ML estimates for possibly hypothetical materials (not first-principles results):

[ML-DFT (r2SCAN)] Ni2GaSb (Cmcm): resistivity–mean free path product along the worst axis = 14.4 ×10⁻¹⁶ Ω m²
[ML-DFT (r2SCAN)] orthorhombic Zr15Ta4Ti5 (Pnnm): resistivity–mean free path product along the worst axis = 28.1 ×10⁻¹⁶ Ω m²
[ML-DFT (r2SCAN)] orthorhombic Eu3Rh8Ga6 (Fmmm): resistivity–mean free path product along the worst axis = 29.8 ×10⁻¹⁶ Ω m²
[ML-DFT (r2SCAN)] orthorhombic Zr2Hf3Pd3 (Immm): resistivity–mean free path product along the worst axis = 19.1 ×10⁻¹⁶ Ω m²
[ML-r²SCAN+rVV10] orthorhombic MgSnSe (Imm2): resistivity–mean free path product along the worst axis = 289 ×10⁻¹⁶ Ω m²
[ML-DFT (r2SCAN)] rhombohedral BaGaAu4Sn2 (R-3m): resistivity–mean free path product along the worst axis = 68 ×10⁻¹⁶ Ω m²
[ML-DFT (r2SCAN)] trigonal Ag2Ir3 (P-31m): resistivity–mean free path product along the worst axis = 19.5 ×10⁻¹⁶ Ω m²
[ML-DFT (r2SCAN)] orthorhombic Sr3Cu3Al2 (Cmcm): resistivity–mean free path product along the worst axis = 50 ×10⁻¹⁶ Ω m²
[ML-DFT (r2SCAN)] orthorhombic LuSc6S4 (Cmcm): resistivity–mean free path product along the worst axis = 35.9 ×10⁻¹⁶ Ω m²
[ML-DFT (r2SCAN)] orthorhombic Sr3Ge4Mo3Ir (Immm): resistivity–mean free path product along the worst axis = 72 ×10⁻¹⁶ Ω m²
[ML-DFT (r2SCAN)] tetragonal Tc2MoIn (P4/mmm): resistivity–mean free path product along the worst axis = 19.9 ×10⁻¹⁶ Ω m²
[ML-DFT (r2SCAN)] Th14Ru3Au3 (Pmmn): resistivity–mean free path product along the worst axis = 32.6 ×10⁻¹⁶ Ω m²
[ML-DFT (r2SCAN)] orthorhombic CaLaAl2Sn4Pt2 (Amm2): resistivity–mean free path product along the worst axis = 34.9 ×10⁻¹⁶ Ω m²
[ML-DFT (r2SCAN)] orthorhombic Se4Ni2P3 (Amm2): resistivity–mean free path product along the worst axis = 80 ×10⁻¹⁶ Ω m²
[ML-DFT (r2SCAN)] Mg8Zn (I4/mmm): resistivity–mean free path product along the worst axis = 10.3 ×10⁻¹⁶ Ω m²
[ML-DFT (r2SCAN)] ZnZr2Ru (Imm2): resistivity–mean free path product along the worst axis = 23.3 ×10⁻¹⁶ Ω m²
[ML-DFT (r2SCAN)] triclinic Zr2In5Au10S (P1): resistivity–mean free path product along the worst axis = 39.4 ×10⁻¹⁶ Ω m²
[ML-DFT (r2SCAN)] tetragonal Cs3CoPt2Rh2 (I4/mmm): resistivity–mean free path product along the worst axis = 228 ×10⁻¹⁶ Ω m²
[ML-DFT (r2SCAN)] orthorhombic Ba2Co5Ga4 (Fmmm): resistivity–mean free path product along the worst axis = 48.7 ×10⁻¹⁶ Ω m²
[ML-DFT (r2SCAN)] tetragonal U2NiIr3Sn4 (P-4m2): resistivity–mean free path product along the worst axis = 56 ×10⁻¹⁶ Ω m²
[ML-DFT (r2SCAN)] monoclinic CaIrGaMn (C2/m): resistivity–mean free path product along the worst axis = 52 ×10⁻¹⁶ Ω m²
[ML-DFT (r2SCAN)] MnNi2Pt (P4/mmm): resistivity–mean free path product along the worst axis = 10.9 ×10⁻¹⁶ Ω m²
[ML-DFT (r2SCAN)] orthorhombic Ba5Ti (Pnma): resistivity–mean free path product along the worst axis = 120 ×10⁻¹⁶ Ω m²
[ML-DFT (r2SCAN)] orthorhombic ZnCr2 (Fmmm): resistivity–mean free path product along the worst axis = 65 ×10⁻¹⁶ Ω m²
[ML-DFT (r2SCAN)] monoclinic Ti8VReOs2B12 (P2/m): resistivity–mean free path product along the worst axis = 43.2 ×10⁻¹⁶ Ω m²
[ML-DFT (r2SCAN)] hexagonal Cd5Tl3 (P6_3/mcm): resistivity–mean free path product along the worst axis = 19.6 ×10⁻¹⁶ Ω m²
[ML-DFT (r2SCAN)] Al3VCo5Pt3 (P1): resistivity–mean free path product along the worst axis = 32.3 ×10⁻¹⁶ Ω m²
[ML-DFT (r2SCAN)] monoclinic PdCr3Te8 (C2): resistivity–mean free path product along the worst axis = 66 ×10⁻¹⁶ Ω m²
[ML-DFT (r2SCAN)] tetragonal Mn2PdAu (P4/mmm): resistivity–mean free path product along the worst axis = 19.4 ×10⁻¹⁶ Ω m²
[ML-DFT (r2SCAN)] ZrTiSnC (P63mc): resistivity–mean free path product along the worst axis = 24.9 ×10⁻¹⁶ Ω m²
[ML-r²SCAN+rVV10] orthorhombic SrNiBi2 (Cmcm): resistivity–mean free path product along the worst axis = 45.9 ×10⁻¹⁶ Ω m²
[ML-DFT (r2SCAN)] orthorhombic ScNiRu (Cmcm): resistivity–mean free path product along the worst axis = 16.9 ×10⁻¹⁶ Ω m²